ML estimates for known or invented materials (not simulated directly).

When AlGaN2 (010) [Pmc21] [wurtzite (10-10)] covered by Cu (110) [Fm-3m], coincidence cell 4 is calculated with ML-r²SCAN+rVV10 with HSE06 band edges (remark: this method failed a lab check), the electron barrier is 2.2 eV.
We ran ML-r²SCAN+rVV10 with HSE06 band edges on ZrO2 (100) [P42/nmc] covered by AlB2 (10-11) [P6/mmm] (remark: this method failed a lab check) and found that its electron barrier is 1.2 eV.
We ran ML-r²SCAN+rVV10 with HSE06 band edges on YOF (0001) [R-3m] covered by AuSn4 (001) [Ccce] (remark: this method failed a lab check) and found that its electron barrier is 3.2 eV.
When LaAlO3 (110) [Pm-3m] covered by ThN (100) [Fm-3m] is calculated with ML-r²SCAN+rVV10 with HSE06 band edges (remark: this method failed a lab check), the electron barrier is 0.4 eV.